Compound  Space group  Method  Enthalpy of formation [eV per atom]
rhombohedral Mn-Fe-Co-Ga compound Mn2Fe3Co7Ga2  R3m  ML-r²SCAN  -0.2
orthorhombic molybdenum germanide Mo3Ge5  Fdd2  ML-PBEsol  -0.1
trigonal rubidium potassium gold chloride RbKAuCl6  P3m1  ML-r²SCAN  -1.3
orthorhombic scandium platinum sulfide Sc7Pt2S2  Imm2  ML-r²SCAN  -1.3
cubic cesium sodium cerium fluoride Cs2NaCeF6  Fm-3m  ML-r2SCAN+U  -3.6
Sc2SiSe  P4/mmm  ML-r²SCAN  -1.3
triclinic La-Al-Zn-Ni compound La3Al7Zn6Ni5  P1  ML-r²SCAN  -0.5
cubic Ir-Cu compound IrCu7  Fm-3m  ML-r²SCAN  0.0
LaPtRhSn2  P4/nmm  ML-r²SCAN  -0.9
trigonal Fe2GeLaP3Rh2Y  P3m1  ML-PBEsol  -1.0
orthorhombic As4Cu5GaSc2Y2  Amm2  ML-r²SCAN  -0.9
K5Ba2Te3  R3m  ML-r2SCAN+rVV10  -1.1